Surrogate-model predictions for materials that may not exist

Formula  Method  Remark  Result
amorphous Zr₀.₉₁Si₀.₀₉O₀.₈₃₉N₀.₇₇₄  ML-r²SCAN+rVV10  a learned potential made the glass  material density 5.41 g/cc
amorphous 68.8In₂O₃·21.4ZrO₂·9.8Al₂O₃  ML-r2SCAN meta-GGA  a learned potential made the glass  DC dielectric constant 16.5